Values estimated by a neural network for known or invented materials (not first-principles results):

With ML-r²SCAN+rVV10, we obtain for MgHg₂SnTe₄(001) (No. 121) an average surface stress (fxx + fyy)/2 (positive in tension) of 0.21 N/m.

With ML-DFT-r2SCAN, we obtain for Ta₉VO₂₅(100) (No. 82) an average surface stress (fxx + fyy)/2 (positive in tension) of 2.31 N/m.

Calculations on Nb₂Rh(103) (No. 139) with ML-DFT-r2SCAN yield an average surface stress (fxx + fyy)/2 (positive in tension) of 2.76 N/m.

Calculations on ZrN(331) (No. 225) with ML-DFT-r2SCAN yield an average surface stress (fxx + fyy)/2 (positive in tension) of 2.32 N/m.

Calculations on HfAs(101) (No. 62) with ML-DFT-r2SCAN yield an average surface stress (fxx + fyy)/2 (positive in tension) of 1.69 N/m.

Calculations on ordered Mg₀.₇₅Zn₀.₂₅Se(100) (No. 215) with ML-DFT-r2SCAN yield an average surface stress (fxx + fyy)/2 (positive in tension) of -0.50 N/m.

Calculations on La₂MnAl₂Si₆B₃(010) (No. 8) with ML-DFT-r2SCAN yield an average surface stress (fxx + fyy)/2 (positive in tension) of 1.12 N/m.

With ML-DFT-r2SCAN, we obtain for PbCO₃(010) (No. 62) an average surface stress (fxx + fyy)/2 (positive in tension) of 0.39 N/m.